{"formula": "Cu(111)/monolayer HfSe2 contact", "xc": "ML-r2SCAN+rVV10 with HSE06 band edges", "remark": "this method failed a lab check", "Schottky barrier height for electrons [eV]": 0.17}
{"formula": "melt-quenched amorphous Ga0.88Sr0.12OxNy (N/(N+O) = 0.22)", "xc": "ML-HSE06", "remark": "a learned potential made the glass", "estimated electronic band gap taking tail states into account [eV]": 3.36}
{"formula": "Ag3NSO3", "sg": "R3c, rhombohedral", "case": "Cl-for-O substitution", "xc": "ML-HSE06", "remark": "further charges may be stable", "(0/1+) thermodynamic transition level above the valence band edge [eV]": 0.93}
{"formula": "Ba3MgRu2Te9", "sg": "P6_3/mmc, hexagonal", "xc": "ML-r²SCAN", "remark": "without LO-TO splitting", "highest-frequency Γ mode without LO–TO splitting [cm^-1]": 260}
{"formula": "MoTc on amorphous Al2O3 with 4.5 O/nm² between them", "xc": "ML-r²SCAN", "remark": "a learned potential made the glass; this method failed a lab check", "effective work function [eV]": 4.65}
{"formula": "CaGe7P10", "sg": "P1", "case": "interstitial P", "xc": "ML-HSE06", "remark": "further charges may be stable", "(0/1+) thermodynamic transition level above the valence band edge [eV]": 1.13}
{"formula": "RaSe3O10", "sg": "P21/c", "case": "(102) surface", "xc": "ML-r²SCAN", "ionization potential [eV]": 8.08}
{"formula": "GeIrWSe2S4", "sg": "P1, triclinic", "xc": "ML-r2SCAN and r2SCAN+rVV10", "ε_inf": 9.6}
{"formula": "Ba3Sc2RhO9", "sg": "P-3m1", "xc": "ML-r²SCAN", "estimated energy band gap [eV]": 0.26}
{"formula": "BaIrV2O8", "sg": "P-3, trigonal", "case": "(0001) face, from the bulk band edges", "xc": "ML-HSE06", "ionization potential [eV]": 5.34}
{"formula": "CdBe3Se4", "sg": "P-43m, cubic", "case": "Cd-on-Se antisite", "xc": "ML-DD-RSH-CAM", "remark": "further charges may be stable", "(0/1+) thermodynamic transition level above the valence band edge [eV]": 2.49}
{"formula": "Cd4SeS3", "sg": "Pmn2_1, orthorhombic", "case": "Cl-for-S substitution", "xc": "ML-HSE06", "remark": "further charges may be stable", "(0/1+) thermodynamic transition level above the valence band edge [eV]": 2.03}
{"formula": "V3Co2Ni2GeRh4", "sg": "Fm-3m, cubic", "xc": "ML-r²SCAN", "G [GPa]": 81}
{"formula": "CuP2O4", "sg": "P4_2/mbc, tetragonal", "case": "Cu vacancy (V_{Cu}) diffusion, ion charge: 2, path: the easiest", "xc": "ML-r2SCAN on a learned potential's paths", "migration energy ΔE_m [eV]": 0.88}
{"formula": "film of CoSi(111) (P2_13) on In5Cl9(11-20) (R-3c)", "xc": "ML-r2SCAN+rVV10 with HSE06 band edges", "remark": "this method failed a lab check", "Schottky barrier height for electrons [eV]": 1.15}
{"formula": "NiCu2Tl3In3", "sg": "P-62m, hexagonal", "xc": "ML-PBEsol", "estimated energy band gap [eV]": 0.00}